Estimated by a model fitted to DFT

4H-SiC in P63mc, Br_C-O_C complex / ML-estimated HSE06 / binding energy (positive if they attract) (Br_C(-1) + O_C(0) → Br_C–O_C(-1)): 1.28 eV
corundum (Al2O3), Fe on Al's site next to Ga on Al's site / ML-estimated HSE06 (remark: shallow levels aren't counted) / -3/-4 ionization level above the VBM: 8.09 eV
wurtzite GaN, Si_Ga-C_i complex / estimated HSE06 / complex binding energy, Si_Ga(+1) + C_i(+1) → Si_Ga–C_i(+2): -0.35 eV
monoclinic HfO2 in P21/c, Al on Hf's site next to interstitial Cu / surrogate HSE06 / binding energy of the complex formed via Al_Hf(-1) + Cu_i(-1) → Al_Hf–Cu_i(-2): 0.47 eV
alpha-quartz SiO2, nearest-neighbor pair of an oxygen vacancy and lithium on the silicon site / ML-predicted HSE06 (remark: shallow levels aren't counted) / location of ε(-1/-2) above the valence band edge: 5.35 eV
Si in Fd-3m, vacancy-assisted Ag on Si sites (with V_Si) carrying total charge +1, diamond-cubic / surrogate HSE06 / migration barrier: 1.37 eV